This document contains no calculations or measurements, only machine-learned estimates of what each named method would give. Some random noise has been added.

Note on interstitial Al next to interstitial Ta in zinc-blende SiGe (F-43m, an ordered alloy): pairing energy (neutral pair from neutral constituents, energy cost of separating the pair) with surrogate hybrid DFT (HSE06) is about 1.14 eV.
Note on substitutional N paired with substitutional Be in α-Ge: binding energy (positive if they attract) (between neutral defects) with surrogate hybrid DFT (HSE06) is 1.60 eV.
The surrogate hybrid DFT (HSE06) functional places the binding energy (positive if they attract) (between neutral defects) for a complex of selenium on a lattice site and tantalum on a lattice site in α-germanium at 1.4 eV.
[surrogate hybrid DFT (HSE06)] The complex binding energy for neutral pair from neutral constituents (positive means attraction) for O at an interstitial site complexed with a Ca substitutional on Si in zinc-blende SiGe (atomically ordered alloy) is 1.6 eV.
Checked the surrogate hybrid DFT (HSE06) pairing energy for neutral pair from neutral constituents (energy released on pairing) for a nearest-neighbor H_Ge–Co_Ge pair in zinc-blende Si₀.₅Ge₀.₅ (compositionally ordered alloy) and got about 0.9 eV.
The surrogate hybrid DFT (HSE06) number for the Eb (positive if bound) for neutral defects of the (Mo_{Si}–Sc_{i}) defect complex in elemental silicon-I is 2.1 eV.
For an extra Pt atom between lattice sites held at the Zn4V cluster in Si, the surrogate hybrid DFT (HSE06) trapping energy (energy released when the neutral cluster binds one more neutral interstitial) is about 2.5 eV.
In the case of interstitial H next to interstitial Ru in zinc-blende SiGe (F-43m, an ordered alloy), the binding energy (positive if bound) for neutral pair from neutral constituents from surrogate hybrid DFT (HSE06) is 1.6 eV.
Density functional theory with surrogate hybrid DFT (HSE06) puts the incremental interstitial binding energy for an interstitial Zn atom attached to a complex of one vacancy and two Al on adjoining lattice sites in Si-I (remark: all defects neutral) at 3.35 eV.
Modelling a complex of the Co interstitial and Mg at a substitutional site in germanium (Ge) with surrogate hybrid DFT (HSE06), one finds that the binding energy of the complex (neutral defects, isolated defects minus complex) is about 1.6 eV.
Q: What is the surrogate hybrid DFT (HSE06) binding energy (positive if they attract) (between neutral defects) for the (Be_Ge–Mg_Si) defect complex in zinc-blende SiGe (ordered arrangement of the alloy atoms)? A: 1.08 eV.
For the complex formed when one S atom in an interstitial position joins a monovacancy with one N substituted in its first shell in Si-I, the interstitial trapping energy (energy before capture minus energy after, neutral charge states throughout) at the surrogate hybrid DFT (HSE06) level of theory is 5.4 eV.
Question: For the Y$_{\mathrm{Si}}$–C$_{\mathrm{Si}}$ pair in zinc-blende Si$_{0.5}$Ge$_{0.5}$ (atomically ordered alloy), what is the binding energy (positive if they attract) (between neutral defects) in surrogate hybrid DFT (HSE06)? Answer: 0.8 eV.
For the complex binding energy (neutral defects, > 0 is attractive) for the (C(Ge)–C(Ge)) defect complex in germanium, the surrogate hybrid DFT (HSE06) value is about -0.9 eV.
In the case of Mg on Ge's site next to interstitial Fe in zinc-blende SiGe (F-43m, an ordered alloy), the binding energy E_b (neutral defects, energy released on pairing) from surrogate hybrid DFT (HSE06) is 2.0 eV.
Based on surrogate hybrid DFT (HSE06), the interstitial binding energy (relative to the existing neutral cluster and a distant neutral interstitial, positive if bound) for an interstitial Mn atom bound to the vacancy-dopant cluster Sn3V in Si (silicon) is estimated at 2.19 eV.
We report the surrogate hybrid DFT (HSE06) cumulative binding energy for a vacancy with one Se and two N on neighbouring lattice sites in Si (remark: all defects neutral) as 7.31 eV.
The entry for a Co–W defect pair (Co_{Ge}–W_{Ge}) in zinc blende SiGe (long-range-ordered alloy) records the surrogate hybrid DFT (HSE06) E_b (energy released on pairing) for neutral defects as 0.18 eV.
